Estimates, from a fitted model

# ML-estimated compressional wave velocity [km s⁻¹]; ML-estimated highest phonon frequency [cm⁻¹]; ML-estimated Debye temperature [kelvins]
Ta2 Te9: 2.89 191 160
Mg1.2Cd0.8Si0.44Sn0.55Bi0.01: 4.51 259 301
Al1 Ge1 Sb1: 4.79 352 311
Mn1.58Fe1.42Sn0.75Sb0.25: 4.58 287 317
LuNi0.93Co0.07Sb: 4.48 206 314
Ag2Se0.9S0.1: 3.03 244 147
Pt2 Sb2 Ti1 Zn1: 4.24 244 253
Cs1 Ga3 Na8 P6: 4.35 348 299
Ag1 Sb1 Zn1: 3.52 151 190
Mn1.071Ag0.005Cu0.015Zn0.009Te (#194): 3.62 197 198
LiK2I3 (R-3): 2.57 191 141
Cr3 Pr1: 4.40 294 296
Cu0.94Ni0.06: 4.87 267 353
ZrIr0.96Ni0.04Sb: 4.79 219 298
Zr0.3Hf0.7IrSb: 4.48 211 276
Ce3In13Rh4: 3.95 206 222